amorphous B70Si22Ti8 was studied in ML-r2SCAN meta-GGA (remark: a learned potential made the glass), where its mass density equals 4.39 g/cc.